Estimates from a network trained on simulations for known or invented materials (not calculations)

* Te43Sb33Se13Ge11 glass: ML-r2SCAN+rVV10 (remark: a learned potential made the glass) Young's modulus 21 GPa
* amorphous C64Ta36 oxide: ML-r2SCAN+rVV10 (remark: a learned potential made the glass) Young's modulus 60 GPa
* Fe76B15Ni5Ta4 glass: ML-r2SCAN meta-GGA (remark: a learned potential made the glass; the modulus is about 15% above a fully relaxed glass's) Young's modulus 163 GPa
* Ta43Ti32Nb25 glass: ML-r2SCAN meta-GGA (remark: a learned potential made the glass; the modulus is about 15% above a fully relaxed glass's) Young's modulus 102 GPa
* amorphous As75Bi25 oxide: ML-r2SCAN+rVV10 (remark: a learned potential made the glass) Young's modulus 45 GPa
* Nb40N24Al23Si13 glass (2.765 g/cc): ML-r2SCAN+rVV10 (remark: a learned potential made the glass) Young's modulus 221 GPa
* amorphous Ge48N41H11 at 2.370 g/cm³: ML-r2SCAN+rVV10 (remark: a learned potential made the glass) Young's modulus 127 GPa
* amorphous Sn40Zr32Zn25As3 oxide: ML-r2SCAN+rVV10 (remark: a learned potential made the glass) Young's modulus 121 GPa
* Al0.49B0.27Si0.24O1.5N0.08 glass: ML-r2SCAN+rVV10 (remark: a learned potential made the glass) Young's modulus 92 GPa
* Se69S23Ga8 glass: ML-r2SCAN+rVV10 (remark: a learned potential made the glass) Young's modulus 13 GPa
* Sc2O3-Ta2O5 glass (molar ratio 51:49): ML-r2SCAN+rVV10 (remark: a learned potential made the glass) Young's modulus 116 GPa
* Zr0.46Hf0.44La0.1O1.54N0.27 glass: ML-r2SCAN+rVV10 (remark: a learned potential made the glass) Young's modulus 138 GPa
* ZrO2-TiO2-Y2O3-PbO glass (molar ratio 44.7:25.7:11.7:17.9): ML-r2SCAN+rVV10 (remark: a learned potential made the glass) Young's modulus 102 GPa
* amorphous Mg58Hf32Ti10 oxide: ML-r2SCAN+rVV10 (remark: a learned potential made the glass) Young's modulus 134 GPa
* Al72B14Zr14 glass: ML-r2SCAN meta-GGA (remark: a learned potential made the glass; the modulus is about 15% above a fully relaxed glass's) Young's modulus 112 GPa
* amorphous Ta84Sc16 oxide: ML-r2SCAN+rVV10 (remark: a learned potential made the glass) Young's modulus 96 GPa
* Fe89B7Si4 glass: ML-r2SCAN meta-GGA (remark: a learned potential made the glass; the modulus is about 15% above a fully relaxed glass's) Young's modulus 152 GPa
* amorphous Ge34Ga30Se36: ML-r2SCAN+rVV10 (remark: a learned potential made the glass) Young's modulus 59 GPa
* Ta68Ni16La16 glass: ML-r2SCAN meta-GGA (remark: a learned potential made the glass; the modulus is about 15% above a fully relaxed glass's) Young's modulus 82 GPa
* Ge0.61H0.39 glass (1.797 g/cc): ML-r2SCAN+rVV10 (remark: a learned potential made the glass) Young's modulus 55 GPa
* Ta2O5-ZrO2 glass (molar ratio 63.9:36.1): ML-r2SCAN+rVV10 (remark: a learned potential made the glass) Young's modulus 99 GPa
* amorphous Ge41Bi18Ga11Ta30: ML-r2SCAN+rVV10 (remark: a learned potential made the glass) Young's modulus 78 GPa
* In2O3-SnO2-Ga2O3 glass (43.8 mol% SnO2 and 7 mol% Ga2O3, balance In2O3): ML-r2SCAN+rVV10 (remark: a learned potential made the glass) Young's modulus 114 GPa
* amorphous Ge4Te60S36: ML-r2SCAN+rVV10 (remark: a learned potential made the glass) Young's modulus 18 GPa